Machine-learning estimates, not calculations

Task: estimate the ML-r2SCAN+rVV10 result for the Rh(100)/BaCu$_{2}$O$_{2}$(100) interface (remark: this method failed a lab check: work of separation).
Answer: ideal work of separation 1.8 J/m2

Q: What does ML-r2SCAN+rVV10 give for the ZrTe$_{2}$(0001)/BaAg$_{5}$(10$\bar{1}$0) interface?
A: The ideal work of separation is 1.1 J/m2.